Machine-learning estimates, not calculations

| formula | case | theory | result |
|---|---|---|---|
| HfO2 | interstitial P in the +1 charge state, polar orthorhombic | ML-estimated HSE06 | diffusion barrier 1.15 eV |
| monoclinic ZrO2 | nearest-neighbour pair of In occupying one Zr site and Ge substituting for Zr | surrogate HSE06 | binding energy for Ge_Zr(+1) + In_Zr(0) → Ge_Zr–In_Zr(+1) 0.42 eV |
| 4H-SiC | nearest-neighbor pair of an extra, interstitial sodium atom and platinum at a carbon site | surrogate HSE06 | defect-pair binding energy for Pt_C(-1) + Na_i(+1) → Pt_C–Na_i(0) 1.01 eV |
| wurtzite GaN | nearest-neighbor pair of interstitial Ni and interstitial Fe | ML-estimated HSE06 | binding energy (positive if they attract) (Fe_i(0) + Ni_i(0) → Fe_i–Ni_i(0)) 0.41 eV |